crystal  space group  theory  result
TePtNb₂O₁₀  Fddd, #70  ML-r²SCAN  clamped-ion permittivity ε∞ computed with the r2SCAN functional 5.62
Mg₃GeO₅  P6₃mc, #186  ML-r²SCAN  electronic dielectric constant 3.05
Sr₇Zn₂Ni₃RuO₁₈  C2, #5  ML-HSE  electronic dielectric constant 5.98
Sr₂Ti₃O₈  C2/m, #12  ML-r2SCAN+U and HSE06  electronic dielectric constant 4.10
LiSr₂CoN₂  P4₂/mnm, #136  ML-HSE  electronic dielectric constant 5.96
Cs₃Sr₂TaO₆  C2/m, #12  ML-r²SCAN  clamped-ion permittivity ε∞ computed with the r2SCAN functional 3.71
Rb₄PdP₂S₈  P-1, #2  ML-HSE  electronic dielectric constant 3.72
Fr₄Ag₄AtBr₇  Cmcm, #63  ML-r2SCAN and r2SCAN+rVV10  electronic dielectric constant 3.62